# Approximate values from a learned model for materials that may not exist

WSe2(0001) (P6_3/mmc) covered by Ba2BiSbO6(10-11) (R-3)
functional: ML-r²SCAN+rVV10 with HSE06 band edges
valence offset (film less substrate): 0.66 eV

Fm-3m NaBr(100) on Pca21 ZrO2(100)
functional: ML-r²SCAN+rVV10 with HSE06 band edges
valence offset (film less substrate): 0.83 eV

GaAsO4(01-12) (P3_121) covered by Ba2HfS4(001) (I4/mmm)
functional: ML-r²SCAN+rVV10 with HSE06 band edges
valence offset (film less substrate): 2.30 eV

LuNiSb(110) (F-43m) covered by Al2O3(100) (C2/m), fit 3
functional: ML-r²SCAN+rVV10 with HSE06 band edges
valence offset (film less substrate): -4.72 eV

SrAl4O7(001) (C2/c) covered by InAs(110) (F-43m)
functional: ML-r²SCAN+rVV10 with HSE06 band edges
valence offset (film less substrate): 2.60 eV

SrN2O6(100) (Pa-3) covered by Si(100) (Fd-3m)
functional: ML-r²SCAN+rVV10 with HSE06 band edges
valence offset (film less substrate): 4.71 eV

R-3m Bi2Te2S(0001) on R-3m TlSbTe2(0001), fit 2
functional: ML-r²SCAN+rVV10 with HSE06 band edges
valence offset (film less substrate): -1.18 eV

BaSnO3(100) (Pm-3m) covered by Ga2Te5(121) (I4/m), fit 2
functional: ML-r²SCAN+rVV10 with HSE06 band edges
valence offset (film less substrate): 2.03 eV

CuAlO2(11-20) (P6_3/mmc) covered by BP(111)B (F-43m)
functional: ML-r²SCAN+rVV10 with HSE06 band edges
valence offset (film less substrate): 1.36 eV

Pm-3m Ca3PN(110) on Pm-3m SrTiO3(100), fit 2
functional: ML-r²SCAN+rVV10 with HSE06 band edges
valence offset (film less substrate): 2.84 eV

ZnSiO3(100) (C2/c) covered by Ga2O3(01-12) (R-3c)
functional: ML-r²SCAN+rVV10 with HSE06 band edges
valence offset (film less substrate): 0.42 eV

SrTiO3(100) (Pm-3m) covered by NiWO4(120) (P2/c)
functional: ML-r²SCAN+rVV10 with HSE06 band edges
valence offset (film less substrate): -0.16 eV

Sr3P4(100) (Fdd2) covered by ZrO2(100) (P4_2/nmc)
functional: ML-r²SCAN+rVV10 with HSE06 band edges
valence offset (film less substrate): -3.58 eV

Cs2HgO2(001) (I4/mmm) covered by P(010) (Cmce)
functional: ML-r²SCAN+rVV10 with HSE06 band edges
valence offset (film less substrate): 0.50 eV

BaTiO3(110) (P4mm) covered by LaCrO3(100) (Pnma)
functional: ML-r²SCAN+rVV10 with HSE06 band edges
valence offset (film less substrate): 0.74 eV

CsPbF3(110) (Pm-3m) covered by Cu2SnS3(010) (Cc)
functional: ML-r²SCAN+rVV10 with HSE06 band edges
valence offset (film less substrate): 0.55 eV